Properties predicted by machine learning

[ML-r²SCAN+U] Fe3 O6 V1 [R3̄]: m_h* = 6.2 mₑ
[ML-r²SCAN+rVV10] C₉H₁₃FNO₂P [P1̄]: m_h* = 11.0 mₑ
[ML-r²SCAN+rVV10] NaLi(NH2)2 [Pnma]: m_h* = 2.91 mₑ
[ML-DFT-r2SCAN] Br1 La2 O4 Pr1 [P4/mmm]: m_h* = 1.92 mₑ
[ML-r²SCAN+rVV10] Ac2 S2 Se1 [P3̄m1]: m_h* = 0.93 mₑ
[ML-HSE06 with spin-orbit coupling where it matters, averaged at 300 K, over all directions] CsSiTe2 [P-62m]: HSE06 mean hole effective mass m_h* = 0.96 mₑ
[ML-r²SCAN+rVV10] Li2BeCdAg6S6 [Pc]: m_h* = 1.21 mₑ
[ML-r²SCAN+rVV10] In1 La1 Se2 [P6̄2c]: m_h* = 0.39 mₑ
[ML-r²SCAN+rVV10, without spin-orbit coupling, averaged at 300 K, over all directions] Sc2Hf5O13 [P-1]: avg. m_h* = 3.3 mₑ
[ML-DFT-r2SCAN] TlLuP2O7 [P21/c]: m_h* = 8.1 mₑ
[ML-r²SCAN+U] F3 Sn1 [P321]: m_h* = 2.29 mₑ
[ML-r²SCAN+rVV10] Cl6 Hg1 Re1 [R3]: m_h* = 5.2 mₑ
[ML-DFT-r2SCAN] AgCu6VMo5O24 [P1]: m_h* = 15.2 mₑ
[ML-HSE06 with spin-orbit coupling where it matters, averaged at 300 K, over all directions] Ca3 H12 Rh2 [P3̄m1], carriers: holes: HSE06 mean hole effective mass m_h* = 1.24 mₑ
[ML-DFT-r2SCAN] N6 Se2 Te1 Ti3 Zn6 [Cmc2₁]: m_h* = 0.97 mₑ
[ML-DFT-r2SCAN] Ba2TiO4 [Pnma]: m_h* = 4.7 mₑ